These calculated values have been blurred a little, so none is exact

{"compound": "Hf0.5Zr0.5O2 in hafnia's polar orthorhombic form, with Hf and Zr in alternate (001) planes", "system": "1NN complex of an empty O lattice site with C on the O sublattice", "method": "approximate HSE06", "binding energy (positive if they attract) (C_O(-2) + v_O(-2) → C_O–v_O(-4)) [eV]": -0.52}
{"compound": "ZnTe", "space_group": "F-43m", "system": "mobile interstitial Fe with charge +1, zinc-blende, unpaired electrons: 3", "method": "approximate r2SCAN", "remark": "The search reached its limit of time before it had tried every likely hop, so a lower path is likelier than usual", "migration barrier (in all three dimensions) [eV]": 0.2}
{"compound": "bixbyite Y2O3", "system": "Hf on Y's site next to a vacancy of O", "method": "approximate HSE06", "ε(0/-1) − E_V [eV]": 5.25}
{"compound": "monoclinic ZrO2", "space_group": "P21/c", "system": "Ta on the Zr sublattice in the first coordination shell of substitutional Sr on the Zr site", "method": "approximate HSE06", "binding energy (attraction positive) for Sr_Zr(-2) + Ta_Zr(+1) → Sr_Zr–Ta_Zr(-1) [eV]": 0.43}
{"compound": "BN", "space_group": "F-43m", "system": "migration of interstitial Fe, zinc-blende, charge 0, unpaired electrons: 2", "method": "approximate r2SCAN", "rate-limiting migration barrier (in all three dimensions) [eV]": 0.78}
{"compound": "monoclinic HfO2", "system": "1NN complex of an interstitial N atom with one N atom in an interstitial position", "method": "approximate HSE06", "remark": "N_i can rearrange into a lower defect", "energy gain upon N_i(+1) + N_i(+1) → N_i–N_i(+2) [eV]": 1.79}
{"compound": "rutile SnO2", "system": "one In atom in place of a host Sn atom with In on the Sn sublattice as its nearest neighbour", "method": "approximate HSE06", "transition level for +1/0 relative to the VBM [eV]": 0}
{"compound": "Si2N2O", "space_group": "Cmc21", "system": "migration of interstitial hydrogen, orthorhombic, charge +1", "method": "approximate r2SCAN", "hopping barrier for long-range diffusion (along [0 0 1]) [eV]": 1.77}
{"compound": "TiSi2", "system": "substitutional Au on the Ti sublattice diffusing with a Ti vacancy, C54", "method": "approximate r2SCAN", "migration barrier (along [0 1 1]) [eV]": 4.27}
{"compound": "wurtzite AlN", "space_group": "P63mc", "system": "Li_Al substitution next to a Ti atom occupying an Al site", "method": "approximate HSE06", "binding energy when E_F lies at mid-gap [eV]": 1.73}
{"compound": "litharge-type SnO", "system": "K_Sn-V_O complex", "method": "approximate HSE06", "association energy for K_Sn(-1) + v_O(+2) → K_Sn–v_O(+1) [eV]": 0.49}
{"compound": "bixbyite In2O3", "system": "Mo_In substitutional defect in the first coordination shell of substitutional N on the O site", "method": "approximate HSE06", "binding energy for all-neutral constituents [eV]": 2.24}
{"compound": "Al2O3", "space_group": "C2/m", "system": "-4 state of Al-site Zn with an adjacent Al vacancy, θ-phase", "method": "approximate r2SCAN", "remark": "The guest and the vacancy have formal charges of one sign, so they may repel, and be kept together only by the definition", "long-range migration barrier (along [0 1 0]) [eV]": 2.22}
{"compound": "α-quartz SiO2", "system": "C on Si's site next to N on O's site", "method": "approximate HSE06", "complex binding energy, C_Si(0) + N_O(-1) → C_Si–N_O(-1) [eV]": 0.11}
{"compound": "YF3", "space_group": "Pnma", "system": "Cr interstitial [+3], orthorhombic, unpaired electrons: 3", "method": "approximate r2SCAN", "remark": "The lowest form's or the saddle's largest moves, in the smaller cell and then in HSE06, add up to over 0.8 Å, so HSE06's value is less sure", "migration barrier (along [0 1 0]) [eV]": 3.2}
{"compound": "zircon-type HfSiO4", "system": "Ti at a site normally held by Hf with F occupying one O site as its nearest neighbour", "method": "approximate HSE06", "location of ε(+1/0) above the valence band edge [eV]": 3.09}